Estimates from a network trained on simulations for real and hypothetical materials (not calculations).

tetragonal Bi3TaPd4La2 (#115)
functional: ML-r2SCAN+rVV10
ε1 at 633 nm: 3.9